## Ca(OH)I (Pnma), (101) face
ML-DFT (r2SCAN) results
valence band maximum below the vacuum level: 6.09 eV

## CaGaHgSbTe₂As₂ (I4̄2m), (001) face
ML-DFT (r2SCAN) results
valence band maximum below the vacuum level: 5.06 eV

## Zn₂Ga₂Se₄S (Pna2₁), (010) face
ML-r²SCAN+rVV10 results
valence band maximum below the vacuum level: 6.10 eV

## Al2VS4 (P-3m1), (0001) surface
ML-r²SCAN+rVV10 results
valence band maximum below the vacuum level: 4.35 eV

## Sr6CdHf(BO3)6 (R-3), (3-1-21) surface
ML-DFT (r2SCAN) results
valence band maximum below the vacuum level: 5.41 eV

## CsSr2SbO6 (R-3), (10-17) surface
ML-DFT (r2SCAN) results
valence band maximum below the vacuum level: 3.90 eV

## MnAsS3 (C2/m), (001) surface
ML-r²SCAN+rVV10 results
valence band maximum below the vacuum level: 6.08 eV

## Ca₈La₁₅ScO₃₂ (R3̄m), (101̄1) face
ML-DFT (r2SCAN) results
valence band maximum below the vacuum level: 4.25 eV

## PdS₂ (C2/c), (101̄) face
ML-DFT (r2SCAN) results
valence band maximum below the vacuum level: 5.57 eV

## NbTe₃I (C2/c), (101̄) face
ML-r²SCAN+rVV10 results
valence band maximum below the vacuum level: 4.99 eV

## K₃CeNp₂Se₆ (C2/m), (101̄) face
ML-r²SCAN+rVV10 results
valence band maximum below the vacuum level: 3.19 eV

## Rb₂Tl₂GeTe₄ (Ibam), (121) face
ML-DFT (r2SCAN) results
valence band maximum below the vacuum level: 4.33 eV